Values estimated by a neural network:

With ML-RPBE, we obtain for the (110) Ga3As surface (Pm-3m, cubic) a DFT-RPBE adsorption energy E_ads of H of 0.32 eV.

Calculations on the (110) YRh2GeSi surface (I4mm, tetragonal) with ML-r2SCAN yield an energy of carbon adsorption with the regularized-restored SCAN (r²SCAN) functional of 2.49 eV.